# Output of a DFT surrogate for known or invented materials

NbBr2F2 (space group Immm, #71)
functional: ML-r²SCAN+rVV10
electron effective mass: 4.0 electron masses

CdMgTe2 (space group I-42d), (102) surface, from the bulk band edges
functional: ML-r²SCAN+rVV10
ionization energy: 5.88 eV

VIr3 on top of 6H-SiC(000-1)
functional: ML-r²SCAN with HSE06 band edges
remark: this method failed a lab check
electron barrier: 1.06 eV

TiIr2Re (space group F-43m, #216), (110) slab
functional: ML-RPBE
adsorption energy of H by RPBE: -0.62 eV

Au(111) on AlF3(11−20) (rhombohedral trifluoride structure)
functional: ML-r²SCAN+rVV10
remark: this method failed a lab check
work of separation: 0.25 J/m²

ScGa on top of 6H-SiC(0001)
functional: ML-r²SCAN with HSE06 band edges
remark: this method failed a lab check
electron barrier: 0.93 eV

Ni(111) bonded to C-terminated MoC(0001)
functional: ML-r²SCAN+rVV10
remark: this method failed a lab check
work of separation: 5.95 J/m²

Tb(CN2)F (space group Cmcm, #63)
functional: ML-DFT (r2SCAN)
hole mass: 0.94 m_e